Machine-learning estimates, not calculations

With ML-r2SCAN, we obtain for Cu on C moving with a neighbouring V_C in charge state +1 in SiC [P63mc] (4H) an activation energy for migration of 4.16 eV. Calculations on interstitial Be in the 0 charge state in InP [F-43m] (zinc-blende) with ML-r2SCAN yield a migration barrier of 0.98 eV.